ML estimates for real and hypothetical materials (not simulated directly)

Calculations on RbSc2Zn6Ag6Au4 (R3m, rhombohedral) with ML-r²SCAN yield an interband ε2 (0.5 eV) of 105.
Calculations on MgSc2Cd3AgPd9 (R3m, rhombohedral) with ML-r²SCAN yield an interband ε2 (0.5 eV) of 88.
With ML-r²SCAN, we obtain for Y2Cu7Al3 (P2/m, monoclinic) an interband ε2 (0.5 eV) of 98.
Calculations on ordered La3Si0.5Ge0.5NiPd (P4/mmm, tetragonal) with ML-r²SCAN yield an interband ε2 (0.5 eV) of 48.
Calculations on Ca3GdAlGaPt4 (P2_1/m, monoclinic) with ML-r²SCAN yield an interband ε2 (0.5 eV) of 73.
With ML-r²SCAN, we obtain for Ru2SiO6 (P2_1, monoclinic) an interband ε2 (0.5 eV) of 23.1.
Calculations on YIn2 (Cmmm, orthorhombic) with ML-r²SCAN yield an interband ε2 (0.5 eV) of 60.
With ML-r²SCAN, we obtain for Th3Co7B2 (P6_3/mmc, hexagonal) an interband ε2 (0.5 eV) of 57.
With ML-r²SCAN, we obtain for Y2Os3RuSi4 (P-4m2, tetragonal) an interband ε2 (0.5 eV) of 58.
Calculations on Y5Ru4In (P4/mmm, tetragonal) with ML-r²SCAN yield an interband ε2 (0.5 eV) of 40.6.
With ML-r²SCAN, we obtain for Zr2Pt2Rh7N (C2/m, monoclinic) an interband ε2 (0.5 eV) of 114.
Calculations on Zr2CoAu2 (Amm2, orthorhombic) with ML-r²SCAN yield an interband ε2 (0.5 eV) of 53.
Calculations on BaLa2Hf3Mg4Mn6C (P4/mmm, tetragonal) with ML-r²SCAN yield an interband ε2 (0.5 eV) of 54.
With ML-r²SCAN, we obtain for Ti3InGa6Pt13 (P2_1/c, monoclinic) an interband ε2 (0.5 eV) of 57.
With ML-r²SCAN, we obtain for Zr4Ni5Cu (P4/mmm) an interband ε2 (0.5 eV) of 75.
With ML-r²SCAN, we obtain for V8AsPRh2W (P6_3mc, hexagonal) an interband ε2 (0.5 eV) of 97.
With ML-r²SCAN, we obtain for Ti2RuPtAu7 (Immm, orthorhombic) an interband ε2 (0.5 eV) of 58.
With ML-r²SCAN, we obtain for Mg5ZnSb (P4/mmm, tetragonal) an interband ε2 (0.5 eV) of 42.6.
Calculations on Ta4Nb5Ti (P4/mmm) with ML-r²SCAN yield an interband ε2 (0.5 eV) of 109.
With ML-r²SCAN, we obtain for Nb2CrSn2Pd15 (Pnma, orthorhombic) an interband ε2 (0.5 eV) of 55.
With ML-r²SCAN, we obtain for La3Y2Nb2 (C2/m, monoclinic) an interband ε2 (0.5 eV) of 91.
With ML-r²SCAN, we obtain for ordered Ta0.5Nb0.5MnCuIn (F-43m, cubic) an interband ε2 (0.5 eV) of 36.1.
Calculations on CaCu2GaGe (Imm2, orthorhombic) with ML-r²SCAN yield an interband ε2 (0.5 eV) of 25.7.
Calculations on SrCu2Au2 (I4/mmm, tetragonal) with ML-r²SCAN yield an interband ε2 (0.5 eV) of 43.2.
Calculations on Hf2ZrInMg (P4/mmm, tetragonal) with ML-r²SCAN yield an interband ε2 (0.5 eV) of 45.3.
With ML-r²SCAN, we obtain for Hf8CoAs2P2Pt (I-4, tetragonal) an interband ε2 (0.5 eV) of 65.
With ML-r²SCAN, we obtain for YNi2AsP (P4/nmm, tetragonal) an interband ε2 (0.5 eV) of 61.
With ML-r²SCAN, we obtain for Mo2Fe2Rh2InAl (P-4m2) an interband ε2 (0.5 eV) of 62.
With ML-r²SCAN, we obtain for Ti3MnO (Pm-3m, cubic) an interband ε2 (0.5 eV) of 34.1.
Calculations on Hf2ZrInN (P4/mmm, tetragonal) with ML-r²SCAN yield an interband ε2 (0.5 eV) of 55.
With ML-r²SCAN, we obtain for La2HfRh3Ge4 (P-4m2, tetragonal) an interband ε2 (0.5 eV) of 56.
Calculations on Sr4NiZn2 (R-3m, rhombohedral) with ML-r²SCAN yield an interband ε2 (0.5 eV) of 72.